Provenance: each value below was estimated by a machine-learned model emulating the named method, and none was calculated or measured. Some random noise has been added.

Note on a pair of adjacent defects in Hf0.5Zr0.5O2 in hafnia's polar orthorhombic form, with Hf and Zr in alternate (001) planes comprising the W_Hf substitutional defect and the F_O substitutional defect: binding energy (neutral pair relative to its separate neutral parts, positive if bound) with ML-estimated HSE06 is 3.54 eV.
Note on the Ru(0001)/Nb2O5(111) (B-type pentoxide structure) boundary decorated with B at 0.12 monolayer coverage (remark: not checked against measurements): relaxed separation work with ML-estimated r2SCAN is 1.1 J/m².
The total complex binding energy (summed formation energies of the neutral constituents minus that of the neutral cluster) obtained with ML-estimated HSE06 for a vacant site bordered by two Mg and two Sb in substitutional positions in silicon is 7.00 eV.
Result for W(110) deposited over a sheet density of 1.0e15 P atoms per cm² on LaOBr(001) (matlockite structure) (remark: not checked against measurements), ML-estimated r2SCAN level, work of separation (relaxed separated slabs minus the joined interface, per unit area, with the impurity on its preferred side): about 0.15 J/m².
Using ML-estimated HSE06, we find that the trapping energy (energy released when the neutral cluster binds one more neutral interstitial) for a complex of one vacancy and four C on adjoining lattice sites in Ge (Fd-3m) with an interstitial Li atom attached is 2.5 eV.
